These calculated values have been blurred a little, so none is exact

{"formula": "boron nitride", "sg": "No. 216", "case": "S-Si pair (S_N–Si_B)", "xc": "approximate DFT-HSE06", "binding energy (energy released on pairing) for S_N• + Si_B′ ⇌ (S_N–Si_B)× [eV]": 0.87}
{"formula": "hexagonal La2O3", "sg": "P-3m1", "case": "Hf on La's site next to Sr on La's site", "xc": "approximate DFT-HSE06", "charge-state transition level (-1/-2) under the CBM [eV]": 0.51}
{"formula": "beta-silicon nitride", "case": "vacancy-O pair (V_Si–O_i)", "xc": "approximate DFT-HSE06", "remark": "the host may rearrange around v_Si–O_i(-6); v_Si–O_i(-6) may not be converged; v_Si–O_i can rearrange into a lower defect; v_Si(-4) may not be converged; v_Si can rearrange into a lower defect; the host may rearrange around O_i(-2)", "binding energy (energy released on pairing) for V_Si′′′′ + O_i′′ ⇌ (V_Si–O_i)′′′′′′ [eV]": -1.57}
{"formula": "zinc-blende gallium arsenide", "case": "As on the Ga site", "xc": "approximate DFT-HSE06", "charge-state transition level (+2/+1) referenced to the VBM [eV]": 0.57}
{"formula": "fluorite-type calcium fluoride", "sg": "No. 225", "case": "interstitial Cr (Cr_i) diffusion, charge state +3, unpaired electrons: 3", "xc": "approximate DFT-HSE06", "migration barrier in all three dimensions [eV]": 1.35}
{"formula": "rutile titanium dioxide", "sg": "No. 136", "case": "interstitial Zn (Zn_i) diffusion, charge state +2", "xc": "approximate DFT-r2SCAN", "energy barrier for migration along [0 0 1] [eV]": 0.16}
{"formula": "monoclinic ZrO2", "sg": "P21/c", "case": "F on O's site next to Nb on Zr's site", "xc": "approximate DFT-HSE06", "binding energy (energy released on pairing) for F_O• + Nb_Zr• ⇌ (F_O–Nb_Zr)•• [eV]": -0.29}
{"formula": "wurtzite gallium nitride", "case": "Mn-vacancy pair (Mn_Ga–V_Ga)", "xc": "approximate DFT-HSE06", "binding energy (energy released on pairing) for Mn_Ga× + V_Ga× ⇌ (Mn_Ga–V_Ga)× [eV]": 1.26}